* MAX-phase Ti<sub>2</sub>AlN(0001)/rhombohedral MoS<sub>2</sub>(0001) interface: ML-r2SCAN+rVV10 with HSE06 band edges (remark: this method failed a lab check) Φ<sub>Bn</sub> 0.63 eV
* hexagonal Pd<sub>2</sub>Si(10-10)/TiO<sub>2</sub>(110) [P4<sub>2</sub>/mnm] interface, fit 4: ML-r2SCAN+rVV10 with HSE06 band edges (remark: this method failed a lab check) Φ<sub>Bn</sub> 0.40 eV
* cubic SrPd<sub>2</sub>(111)/β-TeO<sub>3</sub>(0001) interface: ML-r2SCAN+rVV10 with HSE06 band edges (remark: this method failed a lab check) Φ<sub>Bn</sub> -0.21 eV
* fcc Cu(111)/orthorhombic Ag<sub>2</sub>SO<sub>4</sub>(001) interface: ML-r2SCAN+rVV10 with HSE06 band edges (remark: this method failed a lab check) Φ<sub>Bn</sub> 1.32 eV
* B2 TiRe(100)/cubic InP(100) interface, fit 2: ML-r2SCAN+rVV10 with HSE06 band edges (remark: this method failed a lab check) Φ<sub>Bn</sub> 0.44 eV
* P4/mmm TiAl(101) on I41/a CaMoO4(001): ML-r2SCAN+rVV10 with HSE06 band edges (remark: this method failed a lab check) Φ<sub>Bn</sub> 0.46 eV
* P21/m ZrTe3(001) on R-3m B6P(10-11): ML-r2SCAN+rVV10 with HSE06 band edges (remark: this method failed a lab check) Φ<sub>Bn</sub> 1.27 eV
* hexagonal Ti(0001)/tetragonal SnF<sub>4</sub>(001) interface: ML-r2SCAN+rVV10 with HSE06 band edges (remark: this method failed a lab check) Φ<sub>Bn</sub> 0.06 eV